Task: estimate the ML model of a dielectric-dependent hybrid + SOC result for a CaTi₀.₅Ge₀.₅O₃/LaScO₃ heterostructure, strained to K₀.₅Ag₀.₅TaO₃ (001) (remark: this method failed a lab check).
Answer: electron barrier from the first layer into the second 1.72 eV

Q: What does an ML model of a dielectric-dependent hybrid + SOC give for a PbZrO₃/BiScO₃ heterostructure, strained to BaHf₀.₂₅Ti₀.₇₅O₃ (001) (remark: this method failed a lab check)?
A: The electron barrier from the first layer into the second is 0.22 eV.

Q: What does an ML model of a dielectric-dependent hybrid + SOC give for Y0.5Bi0.5LuO3/NaTaO3 on SrTiO3(001) (remark: this method failed a lab check)?
A: The electron barrier from the first layer into the second is -1.13 eV.

Q: What does an ML model of a dielectric-dependent hybrid + SOC give for β-Al0.5In0.5GaO3/β-Al0.5In0.25Ga1.25O3 on β-Ga2O3(010) (remark: this method failed a lab check)?
A: The electron barrier from the first layer into the second is 0.34 eV.

Task: estimate the ML model of a dielectric-dependent hybrid + SOC result for a K₀.₅Ag₀.₅NbO₃/LaGaO₃ heterostructure, strained to LaAlO₃ (001) (remark: this method failed a lab check).
Answer: electron barrier from the first layer into the second 2.61 eV

Task: estimate the ML model of a dielectric-dependent hybrid + SOC result for a KTa₀.₅Sb₀.₅O₃/PbHfO₃ heterostructure, strained to BaSn₀.₅Ti₀.₅O₃ (001) (remark: this method failed a lab check).
Answer: electron barrier from the first layer into the second -0.25 eV

Q: What does an ML model of a dielectric-dependent hybrid + SOC give for a β-Al₀.₅In₀.₂₅Ga₁.₂₅O₃/β-(Al₀.₆₂₅Ga₀.₃₇₅)₂O₃ heterostructure, strained to β-Al₀.₇₅Ga₁.₂₅O₃ (−201) (remark: this method failed a lab check)?
A: The electron barrier from the first layer into the second is 0.83 eV.

Q: What does an ML model of a dielectric-dependent hybrid + SOC give for a β-(In₀.₁₂₅Ga₀.₈₇₅)₂O₃/β-Al₁.₂₅In₀.₅Ga₀.₂₅O₃ heterostructure, strained to β-AlIn₀.₂₅Ga₀.₇₅O₃ (001) (remark: this method failed a lab check)?
A: The electron barrier from the first layer into the second is 0.59 eV.